Predictions of a model fitted to DFT for real and hypothetical materials (not first-principles results):

| formula | space group | method | result |
|---|---|---|---|
| 1L-WSi2N4/lead(111) | - | ML-r2SCAN+rVV10 | rigid work of separation 0.31 J m⁻² |
| Hf1 Na2 S3 | R-3 | ML-r2SCAN and r2SCAN+rVV10 | ε_s 14.4 |